{"compound": "amorphous As45Ge7Se48", "method": "ML-r2SCAN+rVV10", "remark": "a learned potential made the glass", "mass density ρm [g/cc]": 4.43}
{"compound": "a-Si0.41Bi0.33P0.26O1.17N0.53", "method": "ML-r2SCAN+rVV10", "remark": "a learned potential made the glass", "mass density ρm [g/cc]": 4.85}
{"compound": "a-TiO2–ZrO2–Al2O3–SiO2 (53.8 mol% TiO2, 33.3 mol% ZrO2, 7.5 mol% Al2O3, 5.4 mol% SiO2)", "method": "ML-r2SCAN+rVV10", "remark": "a learned potential made the glass", "mass density ρm [g/cc]": 4.28}
{"compound": "a-Bi2O3–Nb2O5–TiO2 (68.5 mol% Bi2O3, 16.7 mol% Nb2O5, 14.8 mol% TiO2)", "method": "ML-r2SCAN+rVV10", "remark": "a learned potential made the glass", "mass density ρm [g/cc]": 7.58}
{"compound": "amorphous Fe59Co24B17", "method": "ML-DFT (r2SCAN)", "remark": "a learned potential made the glass", "mass density ρm [g/cc]": 7.68}
{"compound": "amorphous Hf74Al20Sr6 oxide", "method": "ML-r2SCAN+rVV10", "remark": "a learned potential made the glass", "mass density ρm [g/cc]": 8.17}
{"compound": "a-Al2O3–HfO2–MgO (25 mol% Al2O3, 38.7 mol% HfO2, 36.2 mol% MgO)", "method": "ML-r2SCAN+rVV10", "remark": "a learned potential made the glass", "mass density ρm [g/cc]": 5.61}
{"compound": "a-Ga58Ge30As12 (at.%)", "method": "ML-r2SCAN+rVV10", "remark": "a learned potential made the glass", "mass density ρm [g/cc]": 5.47}
{"compound": "a-Nb2O5–PbO–SiO2–La2O3 (21.8 mol% Nb2O5, 32.7 mol% PbO, 31.3 mol% SiO2, 14.3 mol% La2O3)", "method": "ML-r2SCAN+rVV10", "remark": "a learned potential made the glass", "mass density ρm [g/cc]": 5.50}
{"compound": "a-Ge12Si21Sb53Te14 (at.%)", "method": "ML-r2SCAN+rVV10", "remark": "a learned potential made the glass", "mass density ρm [g/cc]": 5.40}
{"compound": "Co59Y22Fe19 metallic glass (at.%)", "method": "ML-DFT (r2SCAN)", "remark": "a learned potential made the glass", "mass density ρm [g/cc]": 7.04}
{"compound": "a-In5As11Te78Se6 (at.%)", "method": "ML-r2SCAN+rVV10", "remark": "a learned potential made the glass", "mass density ρm [g/cc]": 5.61}
{"compound": "amorphous Ti83Co11B6", "method": "ML-DFT (r2SCAN)", "remark": "a learned potential made the glass", "mass density ρm [g/cc]": 4.97}
{"compound": "a-In2O3–GeO2–ZnO–SnO2 (42.9 mol% In2O3, 30 mol% GeO2, 18.6 mol% ZnO, 8.6 mol% SnO2)", "method": "ML-r2SCAN+rVV10", "remark": "a learned potential made the glass", "mass density ρm [g/cc]": 6.25}
{"compound": "Fe58Mo15B27 metallic glass (at.%)", "method": "ML-DFT (r2SCAN)", "remark": "a learned potential made the glass", "mass density ρm [g/cc]": 7.71}
{"compound": "amorphous Si37Ca25Al25B13 oxide", "method": "ML-r2SCAN+rVV10", "remark": "a learned potential made the glass", "mass density ρm [g/cc]": 2.62}
{"compound": "a-Al2O3–GeO2 (61.3 mol% Al2O3, 38.7 mol% GeO2)", "method": "ML-r2SCAN+rVV10", "remark": "a learned potential made the glass", "mass density ρm [g/cc]": 3.65}
{"compound": "a-Al2O3–TiO2 (41.8 mol% Al2O3, 58.2 mol% TiO2)", "method": "ML-r2SCAN+rVV10", "remark": "a learned potential made the glass", "mass density ρm [g/cc]": 3.54}
{"compound": "a-Ga22Ge36As19Se23 (at.%)", "method": "ML-r2SCAN+rVV10", "remark": "a learned potential made the glass", "mass density ρm [g/cc]": 5.06}
{"compound": "a-As23Sb17Se60 (at.%)", "method": "ML-r2SCAN+rVV10", "remark": "a learned potential made the glass", "mass density ρm [g/cc]": 4.77}
{"compound": "a-Ge11Sb6Te20Se63 (at.%)", "method": "ML-r2SCAN+rVV10", "remark": "a learned potential made the glass", "mass density ρm [g/cc]": 4.73}
{"compound": "a-Ga2O3–Nb2O5 (60 mol% Ga2O3, 40 mol% Nb2O5)", "method": "ML-r2SCAN+rVV10", "remark": "a learned potential made the glass", "mass density ρm [g/cc]": 4.72}
{"compound": "a-TiO2–HfO2–ZrO2 (80 mol% TiO2, 17 mol% HfO2, 3 mol% ZrO2)", "method": "ML-r2SCAN+rVV10", "remark": "a learned potential made the glass", "mass density ρm [g/cc]": 5.03}
{"compound": "a-SiO2–ZrO2 (72 mol% SiO2, 28 mol% ZrO2)", "method": "ML-r2SCAN+rVV10", "remark": "a learned potential made the glass", "mass density ρm [g/cc]": 2.98}
{"compound": "a-ZnO–CaO (80 mol% ZnO, 20 mol% CaO)", "method": "ML-r2SCAN+rVV10", "remark": "a learned potential made the glass", "mass density ρm [g/cc]": 4.92}
{"compound": "Co60Ti13B27 metallic glass (at.%)", "method": "ML-DFT (r2SCAN)", "remark": "a learned potential made the glass", "mass density ρm [g/cc]": 7.49}
{"compound": "a-HfO2–La2O3–Nb2O5–Y2O3 (69.3 mol% HfO2, 17 mol% La2O3, 7.2 mol% Nb2O5, 6.5 mol% Y2O3)", "method": "ML-r2SCAN+rVV10", "remark": "a learned potential made the glass", "mass density ρm [g/cc]": 7.60}
{"compound": "Fe42Al34Co24 metallic glass (at.%)", "method": "ML-DFT (r2SCAN)", "remark": "a learned potential made the glass", "mass density ρm [g/cc]": 6.23}
{"compound": "a-Ge51As10Se39 (at.%)", "method": "ML-r2SCAN+rVV10", "remark": "a learned potential made the glass", "mass density ρm [g/cc]": 4.84}
{"compound": "a-Ta2O5–SiO2–TiO2 (57.5 mol% Ta2O5, 34.6 mol% SiO2, 7.9 mol% TiO2)", "method": "ML-r2SCAN+rVV10", "remark": "a learned potential made the glass", "mass density ρm [g/cc]": 6.20}
{"compound": "a-HfO2–SiO2–Y2O3 (59.1 mol% HfO2, 33.3 mol% SiO2, 7.5 mol% Y2O3)", "method": "ML-r2SCAN+rVV10", "remark": "a learned potential made the glass", "mass density ρm [g/cc]": 6.65}
{"compound": "a-SiO2–HfO2–Ta2O5–ZrO2 (33.3 mol% SiO2, 32.2 mol% HfO2, 14.9 mol% Ta2O5, 19.5 mol% ZrO2)", "method": "ML-r2SCAN+rVV10", "remark": "a learned potential made the glass", "mass density ρm [g/cc]": 6.11}